Estimated by a model fitted to DFT

ML-r2SCAN+rVV10 run on β-Co(100)/WO3(001) stack (remark: this method failed a lab check: work of separation) finished: ideal work of separation = 1.17 J/m2